PbZr0.25Sn0.75O3/NaSbO3 heterostructure, coherently strained to (001)-oriented KTaO3; an ML model of a dielectric-dependent hybrid + spin-orbit coupling (remark: this method failed a lab check); electron barrier from the first layer into the second: -1.74 eV
NaTa0.5Nb0.5O3/BaTiO3 heterostructure, coherently strained to (001)-oriented KNbO3; an ML model of a dielectric-dependent hybrid + spin-orbit coupling (remark: this method failed a lab check); electron barrier from the first layer into the second: -0.08 eV
AgNbO3/La0.5Y0.5Al0.75Sc0.25O3 heterostructure, coherently strained to (001)-oriented SrTiO3; an ML model of a dielectric-dependent hybrid + spin-orbit coupling (remark: this method failed a lab check); electron barrier from the first layer into the second: 3.59 eV
KNb0.5Sb0.5O3/LaScO3 heterostructure, coherently strained to (001)-oriented K0.5Na0.5Nb0.5Sb0.5O3; an ML model of a dielectric-dependent hybrid + spin-orbit coupling (remark: this method failed a lab check); electron barrier from the first layer into the second: 1.89 eV
β-AlGaO3/β-Ga2O3 heterostructure, coherently strained to (010)-oriented β-Al0.75In0.25GaO3; an ML model of a dielectric-dependent hybrid + spin-orbit coupling (remark: this method failed a lab check); electron barrier from the first layer into the second: -1.08 eV
Y0.5Bi0.5ScO3/Ba0.5Pb0.5TiO3 on K0.5Ag0.5NbO3(001); an ML model of a dielectric-dependent hybrid + spin-orbit coupling (remark: this method failed a lab check); electron barrier from the first layer into the second: -1.74 eV
NaTa0.25Nb0.75O3/K0.5Na0.5NbO3 heterostructure, coherently strained to (001)-oriented CaHf0.25Ti0.75O3; an ML model of a dielectric-dependent hybrid + spin-orbit coupling (remark: this method failed a lab check); electron barrier from the first layer into the second: -0.31 eV
β-(Al0.125Ga0.875)2O3/β-Al0.25In0.5Ga1.25O3 heterostructure, coherently strained to (−201)-oriented β-Al0.5Ga1.5O3; an ML model of a dielectric-dependent hybrid + spin-orbit coupling (remark: this method failed a lab check); electron barrier from the first layer into the second: -0.29 eV
LaAl0.5Sc0.5O3/NaTaO3 heterostructure, coherently strained to (001)-oriented CaZr0.5Hf0.5O3; an ML model of a dielectric-dependent hybrid + spin-orbit coupling (remark: this method failed a lab check); electron barrier from the first layer into the second: -2.26 eV
LaScO3/La0.5Bi0.5LuO3 on BiInO3(001); an ML model of a dielectric-dependent hybrid + spin-orbit coupling (remark: this method failed a lab check); electron barrier from the first layer into the second: -1.37 eV
β-Al0.5In0.25Ga1.25O3/β-AlIn0.25Ga0.75O3 heterostructure, coherently strained to (001)-oriented β-Al0.25Ga1.75O3; an ML model of a dielectric-dependent hybrid + spin-orbit coupling (remark: this method failed a lab check); electron barrier from the first layer into the second: 0.35 eV
KTa0.5Sb0.5O3/LaScO3 heterostructure, coherently strained to (001)-oriented SrTiO3; an ML model of a dielectric-dependent hybrid + spin-orbit coupling (remark: this method failed a lab check); electron barrier from the first layer into the second: 1.45 eV
β-AlGaO3/β-Sc1.25Ga0.75O3 on β-Ga2O3(−201); an ML model of a dielectric-dependent hybrid + spin-orbit coupling (remark: this method failed a lab check); electron barrier from the first layer into the second: 0.40 eV
Ba0.5Pb0.5Hf0.25Ge0.75O3/La0.5Y0.5Al0.25Sc0.75O3 on BaSn0.5Ge0.5O3(001); an ML model of a dielectric-dependent hybrid + spin-orbit coupling (remark: this method failed a lab check); electron barrier from the first layer into the second: 2.65 eV
KNbO3/PbSnO3 on YAlO3(001); an ML model of a dielectric-dependent hybrid + spin-orbit coupling (remark: this method failed a lab check); electron barrier from the first layer into the second: 0.87 eV
PbHfO3/Sr0.5Pb0.5HfO3 heterostructure, coherently strained to (001)-oriented LaScO3; an ML model of a dielectric-dependent hybrid + spin-orbit coupling (remark: this method failed a lab check); electron barrier from the first layer into the second: 0.75 eV